Source of all values: a machine-learned model estimating the named method's output, not calculations or measurements. Some random noise has been added.

Method: surrogate r2SCAN; property: work of separation (relaxed separated slabs minus the joined interface, per unit area, with the impurity on its preferred side); structure: Pt3Sn(111) on O-ended delafossite-type PdCoO2(0001) with a sheet density of 9.0e14 O atoms per cm² between them (remark: not checked against measurements); value: about 0.7 J/m².
Surrogate r2SCAN predicts the work of adhesion (energy per area to part the interface into relaxed surfaces, leaving the impurity where the energy is lower) for HfO2(001) (tetragonal zirconia structure) coated with Ru(0001), with 2.6 O atoms per square nanometre at the boundary (remark: not checked against measurements) to be about 1.3 J/m².
For NiAl(110) on B-ended aluminium diboride-type ZrB2(0001) with a sheet density of 1.2e15 B atoms per cm² where the two meet (remark: this method has passed no lab check, and failed one on pairs that react), we find the surrogate r2SCAN+rVV10 relaxed work of adhesion to be 3.2 J/m².
When Y(0001)/rock salt-type HfC(001) with C at an areal density of 9.3 nm^-2 between film and substrate (remark: not checked against measurements) is treated with surrogate r2SCAN, the relaxed film-substrate work of separation is 1.80 J/m².
Question: For Rh(111) deposited over Cl at a dose of 1.0e15 cm^-2 on IrO2(101) (rutile structure) (remark: this method has passed no lab check, and failed one on pairs that react), what is the impurity-modified work of separation in surrogate r2SCAN+rVV10? Answer: 0.97 J/m2.
In this work, the relaxed work of separation (impurity left on the energetically preferred surface) for Bi(0001) on W-ended tungsten carbide-type WC(0001) with 11.1 atoms of H per square nanometre trapped beneath the film (remark: not checked against measurements) at the surrogate r2SCAN level is 0.5 J/m².
For La(111) in contact with Al-ended 312 MAX-type Ti3AlC2(0001) across an interface containing Cl at 7.6 atoms per nm² (remark: this method has passed no lab check, and failed one on pairs that react), surrogate r2SCAN+rVV10 gives the relaxed work of adhesion as about 1.12 J/m2.
